Surrogate-model predictions

ML-predicted HSE06 gives yttrium replacing an aluminum atom beside iodine at an oxygen site in α-Al2O3 [R-3c] a defect-pair binding energy for I_O(+1) + Y_Al(0) → I_O–Y_Al(+1) of 0.49 eV.

ML-HSE06 gives C on As's site next to W on Ga's site in zinc-blende GaAs a binding energy (positive if they attract) (C_As(-1) + W_Ga(0) → C_As–W_Ga(-1)) of 0.12 eV.